Surrogate-model predictions for possibly hypothetical materials (not calculations):

We ran ML-r2SCAN with hybrid band edges on 1L WSe₂ with an a-Ti₂Dy₂O₇ overlayer (remark: a learned potential made the glass; this method failed a lab check; 4f levels left out) and found that its electron barrier is 1.31 eV.
When GaN with an a-Hf₀.₈P₀.₂O₁.₈N₀.₂ overlayer is calculated with ML-r2SCAN with hybrid band edges (remark: a learned potential made the glass; this method failed a lab check), the electron barrier is 2.20 eV.
We ran ML-r2SCAN with hybrid band edges on 4H-SiC with an a-Zr₀.₈Y₀.₂O₁.₉ overlayer (remark: a learned potential made the glass; this method failed a lab check) and found that its electron barrier is 0.29 eV.
When GaN with an a-Zr₀.₉Hf₀.₁O₂ overlayer is calculated with ML-r2SCAN with hybrid band edges (remark: a learned potential made the glass; this method failed a lab check), the electron barrier is 1.33 eV.
When amorphous Ga0.6La0.4O1.5 on Si is calculated with ML-r2SCAN with hybrid band edges (remark: a learned potential made the glass; this method failed a lab check), the electron barrier is 0.83 eV.
We ran ML-r2SCAN with hybrid band edges on amorphous Al0.8Er0.2O1.5 on GaSb (remark: a learned potential made the glass; this method failed a lab check; 4f levels left out) and found that its electron barrier is 2.38 eV.
When GaN with an a-ScO₁.₀₉N₀.₂₇ overlayer is calculated with ML-r2SCAN with hybrid band edges (remark: a learned potential made the glass; this method failed a lab check), the electron barrier is 1.25 eV.
We ran ML-r2SCAN with hybrid band edges on amorphous Ga0.8Mg0.2O1.02N0.25 on GaAs (remark: a learned potential made the glass; this method failed a lab check) and found that its electron barrier is 0.02 eV.
When amorphous Zr0.6Sc0.4O1.31P0.33 on 4H-SiC is calculated with ML-r2SCAN with hybrid band edges (remark: a learned potential made the glass; this method failed a lab check), the electron barrier is 0.07 eV.
When amorphous Si0.8Hf0.2O2 on monolayer MoTe2 is calculated with ML-r2SCAN with hybrid band edges (remark: a learned potential made the glass; this method failed a lab check), the electron barrier is 2.29 eV.
When GaN with an a-Al₀.₅Ti₀.₅O₁.₂₇N₀.₃₂ overlayer is calculated with ML-r2SCAN with hybrid band edges (remark: a learned potential made the glass; this method failed a lab check), the electron barrier is 0.84 eV.
When amorphous Si2Sc2O7 on 4H-SiC is calculated with ML-r2SCAN with hybrid band edges (remark: a learned potential made the glass; this method failed a lab check), the electron barrier is 1.79 eV.
We ran ML-r2SCAN with hybrid band edges on 1L WSe₂ with an a-Ti₀.₆W₀.₄O₂ overlayer (remark: a learned potential made the glass; this method failed a lab check) and found that its electron barrier is -0.30 eV.
When Si with an a-Ti₀.₆Ta₀.₄O₁.₃₄N₀.₅₇ overlayer is calculated with ML-r2SCAN with hybrid band edges (remark: a learned potential made the glass; this method failed a lab check), the electron barrier is -0.07 eV.
When InGaAs₂ with an a-Hf₀.₈Sr₀.₂O₁.₃₁N₀.₃₃ overlayer is calculated with ML-r2SCAN with hybrid band edges (remark: a learned potential made the glass; this method failed a lab check), the electron barrier is 2.55 eV.
We ran ML-r2SCAN with hybrid band edges on Ge with an a-B₀.₈Sr₀.₂O₁.₄ overlayer (remark: a learned potential made the glass; this method failed a lab check) and found that its electron barrier is 3.94 eV.
When amorphous Sc0.8Sn0.2O1.6 on GaN is calculated with ML-r2SCAN with hybrid band edges (remark: a learned potential made the glass; this method failed a lab check), the electron barrier is 0.94 eV.
When amorphous La1O0.33N0.78 on 4H-SiC is calculated with ML-r2SCAN with hybrid band edges (remark: a learned potential made the glass; this method failed a lab check), the electron barrier is -0.79 eV.
When InAs with an a-Al₀.₉Mg₀.₁O₁.₄₅ overlayer is calculated with ML-r2SCAN with hybrid band edges (remark: a learned potential made the glass; this method failed a lab check), the electron barrier is 3.52 eV.
When GaAs with an a-Ti₀.₇Ta₀.₃O₂.₁₅ overlayer is calculated with ML-r2SCAN with hybrid band edges (remark: a learned potential made the glass; this method failed a lab check), the electron barrier is 0.75 eV.
When SiGe with an a-TaLuO₄ overlayer is calculated with ML-r2SCAN with hybrid band edges (remark: a learned potential made the glass; this method failed a lab check), the electron barrier is 1.66 eV.
When amorphous Al0.7Hf0.3O1N0.43 on monolayer MoS2 is calculated with ML-r2SCAN with hybrid band edges (remark: a learned potential made the glass; this method failed a lab check), the electron barrier is 2.00 eV.
We ran ML-r2SCAN with hybrid band edges on InGaAs₂ with an a-Ti₀.₉Al₀.₁O₁.₄₂N₀.₃₅ overlayer (remark: a learned potential made the glass; this method failed a lab check) and found that its electron barrier is 1.19 eV.
We ran ML-r2SCAN with hybrid band edges on 1L WS₂ with an a-Al₀.₈Ca₀.₂O₁.₀₂N₀.₂₅ overlayer (remark: a learned potential made the glass; this method failed a lab check) and found that its electron barrier is 2.24 eV.
When GaN with an a-BO₁.₀₉N₀.₂₇ overlayer is calculated with ML-r2SCAN with hybrid band edges (remark: a learned potential made the glass; this method failed a lab check), the electron barrier is 4.41 eV.
We ran ML-r2SCAN with hybrid band edges on 1L MoSe₂ with an a-Al₀.₈Zr₀.₂O₁.₆ overlayer (remark: a learned potential made the glass; this method failed a lab check) and found that its electron barrier is 1.84 eV.
We ran ML-r2SCAN with hybrid band edges on Ge with an a-BeHfO₃ overlayer (remark: a learned potential made the glass; this method failed a lab check) and found that its electron barrier is 3.13 eV.
When 4H-SiC with an a-Nb₀.₆Ta₀.₄O₂.₅ overlayer is calculated with ML-r2SCAN with hybrid band edges (remark: a learned potential made the glass; this method failed a lab check), the electron barrier is -0.06 eV.
When amorphous Ge0.8Si0.2O2 on GaN is calculated with ML-r2SCAN with hybrid band edges (remark: a learned potential made the glass; this method failed a lab check), the electron barrier is 1.37 eV.
When GaSb with an a-Dy₀.₈Ba₀.₂O₁.₄ overlayer is calculated with ML-r2SCAN with hybrid band edges (remark: a learned potential made the glass; this method failed a lab check; 4f levels left out), the electron barrier is 1.90 eV.
When GaN with an a-Hf₀.₈Zr₀.₂O₁.₇₁N₀.₁₉ overlayer is calculated with ML-r2SCAN with hybrid band edges (remark: a learned potential made the glass; this method failed a lab check), the electron barrier is 1.44 eV.
We ran ML-r2SCAN with hybrid band edges on 1L MoTe₂ with an a-Sr₀.₇Nb₀.₃O₁.₄₅ overlayer (remark: a learned potential made the glass; this method failed a lab check) and found that its electron barrier is 2.72 eV.